ML-HSE06 predicts that Cs2K2ZnMo2PtO10 (P-1) has an electronic permittivity of 2.9.

ML-r2SCAN gives Ba35Mg3Mn28Fe7Ag (P312) a bulk modulus of 18 GPa.

ML-r2SCAN+rVV10 gives amorphous 30.7In2O3-33.6MgO-15.3Ga2O3-20.4ZnO (mol%) (remark: a learned potential made the glass) a formation energy of -2.0 eV/atom.

ML-r2SCAN predicts that SnTeO5 (P21/c) has a bulk modulus of 151 GPa.